amorphous Si19As12Te53Se16; an ML model of a learned potential; density 4.49 g/cm³
amorphous Ga0.49Al0.16Sb0.06Se0.29; ML-DFT-HSE06 (remark: a learned potential made the glass); estimated gap without tail states 2.03 eV
Ca2Ga2Ba intermetallic in No. 71, (011) slab; ML-DFT-r2SCAN; work function 2.38 eV
film of crystalline Hf3VN4 on a-HfO2, with 7 interfacial O atoms per nm²; ML-DFT-r2SCAN (remark: a learned potential made the glass); unrelaxed work of separation 4.99 J/m²
Lu2ZnO4 in P-3m1, at 300 K; ML-DFT-r2SCAN; isotopically pure lattice thermal conductivity 5.8 W/(m K)
LaSeCl in No. 187, at a temperature of 300 K; ML-DFT-r2SCAN; isotopically pure lattice thermal conductivity 4.5 W/(m K)
RbNa2SnF8 in P2/m; ML-DFT-r2SCAN; electronic permittivity 1.94
Sr3Y7Al10Si3 in P-3m1; ML-DFT-r2SCAN; formation energy -0.52 eV per atom
Ba3GeSe5 in No. 140; ML-r²SCAN+rVV10 (remark: without LO-TO splitting); highest zone-center phonon 302 cm⁻¹
Ti3Al (10-10) on top of PbS (100); ML-r²SCAN+rVV10 (remark: this method failed a lab check); work of separation 2.45 J/m²
potassium barium oxide KBa3O2 in No. 11, (100) slab; ML-DFT-r2SCAN; work function 2.24 eV
Ga4Si3Ge6Pb2 in No. 58; ML-r²SCAN, from the Fermi surface; mean plasma frequency 1.92 eV
Y4PtSi in P4/mcc; ML-DFT-r2SCAN; plasma frequency 2.14 eV
Al3Zn2AsIrAu8 in No. 65; ML-DFT-r2SCAN; formation energy -0.26 eV per atom
ZrSi on an α-Ga2O3 (0001) substrate; ML-r²SCAN with HSE06 band edges (remark: this method failed a lab check); electron barrier 0.16 eV
amorphous hafnium scandium zirconium oxynitride (Sc/(Hf+Sc+Zr) = 0.33, Zr/(Hf+Sc+Zr) = 0.03, N/(N+O) = 0.38); ML-DFT-r2SCAN (remark: a learned potential made the glass); static dielectric constant 23.8
scandium lithium manganese sulfide Sc4Li6MnS10 in No. 2, at a temperature of 300 K; ML-DFT-r2SCAN; isotopically pure lattice thermal conductivity 2.59 W/(m K)
film of largely disordered La on a-SiO2; ML-DFT-r2SCAN (remark: a learned potential made the glass; this method failed a lab check); effective work function 3.10 eV
lanthanum scandium nitride LaSc5N6 in No. 12; ML-DFT-r2SCAN; static dielectric constant 105
cobalt zinc nitride Co4Zn2N in No. 227, (111) slab; ML-RPBE; adsorption energy of OH by RPBE -0.24 eV
Zr2Cu3 intermetallic in No. 129; ML-DFT-HSE06; estimated band gap 0.00 eV
YMg11In6Ag intermetallic in No. 25; ML-DFT-r2SCAN; bulk modulus 48.2 GPa
WGe2 on an AlGaN2 (000-1) substrate; ML-DFT-r2SCAN; interface energy 2.13 J/m²
ZrH16C13INO7 in No. 146; ML-r²SCAN and r²SCAN+rVV10; static dielectric constant 4.36
Ni solute in Ta at 900 K; ML-DFT-r2SCAN; free energy of segregation to grain boundaries -1.30 eV
amorphous In7Sb93; ML-r²SCAN+rVV10 (remark: a learned potential made the glass); Young's modulus 32.9 GPa
amorphous W0.57La0.43O2.355; ML-r²SCAN+rVV10 (remark: a learned potential made the glass); formation energy -2.87 eV/atom
europium germanide EuGe3 in No. 194; ML-DFT-r2SCAN; estimated band gap 0.00 eV
K3Pd8Hg intermetallic in No. 194, (10-10) slab; ML-DFT-r2SCAN; work function 2.89 eV
K5CdAu9Se4S4 in No. 154; ML-DFT-HSE06; electronic permittivity 5.36
barium gallium tin oxide Ba3Ga2SnO8 in No. 164, (11-20) slab, from the bulk band edges; ML-DFT-r2SCAN; ionization energy 6.20 eV
Cs6Y6Ge3Te7S5 in No. 1; ML-r²SCAN+rVV10; formation energy -1.57 eV per atom